Values estimated by a neural network for materials that may not exist (not first-principles results).

We ran ML-DFT (r2SCAN) on Pt3Sr on amorphous ZrO2 (remark: a learned potential made the glass) and found that its unrelaxed work of separation is 2.09 J/m².
We ran ML-RPBE on a (110)-oriented triclinic Mn2Fe8Co3CuGe2 surface [No. 2] and found that its adsorption energy of S by RPBE is -2.14 eV.
We ran ML-r2SCAN+U on LiGa(CO3)2 [R-3] and found that its energy of formation is -1.82 eV/atom.
We ran an ML model of the study of a defect (r2SCAN+rVV10, against HSE06's band edges) on Ca_{In} in cubic ordered In0.875Al0.125Sb [No. 216] (remark: further charges may be stable) and found that its defect's formation energy in mid-gap, under the growth that favours it is 1.57 eV.